Surrogate-model predictions

Q: What does surrogate DFT-HSE06 give for vacancy-mediated Fe diffusion on the Y sublattice in rhombohedral YOF [R-3m, no. 166] (q=-3)?
A: The migration barrier is 2.84 eV.

Q: What does ML-predicted DFT-r2SCAN give for P hopping between interstitial positions in ZnSe (q=+5)?
A: The migration barrier is 2.28 eV.

Task: estimate the ML-DFT-r2SCAN result for As hopping between interstitial positions in GaN (q=+1).
Answer: migration barrier 1.08 eV

Task: estimate the surrogate DFT-r2SCAN result for As migration by the interstitial mechanism in BeO [P63mc] (wurtzite, charge -1).
Answer: migration barrier 1.29 eV

Task: estimate the ML-estimated DFT-HSE06 result for Zr migration by the interstitial mechanism in GaP [F-43m] (zinc-blende, charge +4).
Answer: migration barrier 2.33 eV

Q: What does ML-estimated DFT-HSE06 give for Ti hopping between interstitial positions in tetragonal ZrO2 [P4_2/nmc, no. 137] (q=+4)?
A: The migration barrier is 2.48 eV.

Q: What does ML-predicted DFT-HSE06 give for O hopping between interstitial positions in diamond-cubic C [Fd-3m, no. 227] (q=0)?
A: The migration barrier is 3.69 eV.

Task: estimate the ML-predicted DFT-r2SCAN result for K hopping between interstitial positions in InP (q=+1).
Answer: migration barrier 1.11 eV

Task: estimate the estimated DFT-HSE06 result for In hopping between interstitial positions in rhombohedral LiTaO3 [R3c, no. 161] (q=+3).
Answer: migration barrier 2.4 eV

Task: estimate the surrogate DFT-r2SCAN result for vacancy-mediated Cl diffusion on the O sublattice in hexagonal La2O3 [P-3m1, no. 164] (q=+3).
Answer: migration barrier 1.38 eV

Task: estimate the estimated DFT-r2SCAN result for Sb migration by the interstitial mechanism in AlN [P63mc] (wurtzite, charge +3).
Answer: migration barrier 2.14 eV

Task: estimate the estimated DFT-r2SCAN result for vacancy-mediated Cl diffusion on the N sublattice in hexagonal BN [P6_3/mmc, no. 194] (q=+1).
Answer: migration barrier 5.8 eV

Q: What does estimated DFT-r2SCAN give for Ar migration by the interstitial mechanism in HfZrO4 [Pc] (ordered ferroelectric, charge 0)?
A: The migration barrier is 1.5 eV.

Q: What does ML-predicted DFT-r2SCAN give for H migration by the vacancy mechanism in SiC [P63mc] (4H, on Si's site, paired with a vacancy of Si, charge +1)?
A: The migration barrier is 4.1 eV.

Q: What does surrogate DFT-r2SCAN give for vacancy-mediated C diffusion on the Ti sublattice in TiN?
A: The migration barrier is 3.53 eV.

Q: What does ML-predicted DFT-r2SCAN give for vanadium hopping between interstitial positions in ordered zinc-blende SiGe [F-43m, no. 216] (q=+3)?
A: The migration barrier is 1.44 eV.

Task: estimate the estimated DFT-r2SCAN result for Ta hopping between interstitial positions in θ-Al2O3 [C2/m, no. 12] (q=+5).
Answer: migration barrier 2.49 eV

Q: What does surrogate DFT-r2SCAN give for La hopping between interstitial positions in Si (q=+1)?
A: The migration barrier is 1.51 eV.

Task: estimate the surrogate DFT-r2SCAN result for Cr hopping between interstitial positions in anatase TiO2 [I4_1/amd, no. 141] (q=+2).
Answer: migration barrier 1.01 eV

Task: estimate the estimated DFT-r2SCAN result for vanadium hopping between interstitial positions in rutile GeO2 [P4_2/mnm, no. 136] (q=+5).
Answer: migration barrier 0.97 eV

Q: What does estimated DFT-HSE06 give for Pd migration by the interstitial mechanism in GaAs [F-43m] (zinc-blende, charge 0)?
A: The migration barrier is 0.29 eV.

Q: What does estimated DFT-r2SCAN give for vacancy-mediated Si diffusion on the Ga sublattice in GaSb (q=0)?
A: The migration barrier is 1.67 eV.

Task: estimate the ML-estimated DFT-HSE06 result for Nb migration by the interstitial mechanism in MgO [Fm-3m] (rock-salt, charge +1).
Answer: migration barrier 0.99 eV

Q: What does estimated DFT-HSE06 give for Sb hopping between interstitial positions in tetragonal SnO [P4/nmm, no. 129] (q=+1)?
A: The migration barrier is 0.75 eV.